Machine-learning estimates, not calculations

Calculations on Sn on Ga's site next to interstitial Ni in wurtzite GaN in P63mc with ML-estimated DFT-HSE06 (remark: shallow levels aren't counted) yield a (+2/+3) triple donor level above the valence band of 0.18 eV.
Calculations on a pair made of yttrium substituting for aluminum and silicon substituting for aluminum in theta-Al2O3 with estimated DFT-HSE06 (remark: shallow levels aren't counted) yield a (-1/+1) transition level above the valence band of 5.93 eV.